Estimated by a model fitted to DFT

P-6m2 TaN(11-20) on Pca21 ZrO2(210) / estimated r2SCAN+rVV10 (remark: this method failed a lab check: work of separation) / W_sep: 2.3 J/m2
Pt3Sn(111) on SiC(10−10) (4H structure) / estimated r2SCAN+rVV10 (remark: this method failed its lab check) / W_sep: 3.4 J/m2
P63/mmc Mo2GaC(0001) on F-43m CdTe(111)A / estimated r2SCAN+rVV10 (remark: this method failed a lab check: work of separation) / W_sep: 2.2 J/m2
CuAu(101) on V2O5(001) (shcherbinaite structure) / estimated r2SCAN+rVV10 (remark: this method failed a lab check: a work of adhesion's change between two substrates) / W_sep: 0.7 J/m2
Rh(111) on RuSi(110) (caesium chloride structure) / estimated r2SCAN+rVV10 (remark: this method has passed no lab check, and failed one on pairs that react) / W_sep: 4.6 J/m2
Cmcm LaRh(010) on R-3m Bi(0001) / estimated r2SCAN+rVV10 / W_sep: 1.5 J/m2
film of CoGe(001) on InGaN2(100) [wurtzite (11-20)] / estimated r2SCAN+rVV10 (remark: this method failed a lab check: work of separation) / W_sep: 2.5 J/m2
P63/mmc Co(10-10) on Fm-3m Al(110) / estimated r2SCAN+rVV10 / W_sep: 4.2 J/m2
Bi(0001) on ThO2(110) (fluorite structure) / estimated r2SCAN+rVV10 (remark: this method failed a lab check: a work of adhesion's change between two substrates) / W_sep: 0.5 J/m2
film of Al(100) on InTe(100) / estimated r2SCAN+rVV10 / W_sep: 0.8 J/m2
film of Tl2PtCl6(111) on Ba3Nb2O8(0001) / estimated r2SCAN+rVV10 / W_sep: 0.4 J/m2
Pb(111) on MoC(10−10) (tungsten carbide structure) / estimated r2SCAN+rVV10 (remark: this method has passed no lab check, and failed one on pairs that react) / W_sep: 1.6 J/m2
film of Ti3InN(111) on InP(110) / estimated r2SCAN+rVV10 (remark: this method failed a lab check: work of separation) / W_sep: 2.4 J/m2
film of In(101) on Hf3Ge2(110) / estimated r2SCAN+rVV10 / W_sep: 2.3 J/m2
Pt3Sn(111) on LaGaO3(100) (orthorhombic perovskite structure) / estimated r2SCAN+rVV10 (remark: this method failed a lab check: a work of adhesion's change between two substrates) / W_sep: 1.2 J/m2
film of Ti(10-10) on SrMg(110) / estimated r2SCAN+rVV10 / W_sep: 2 J/m2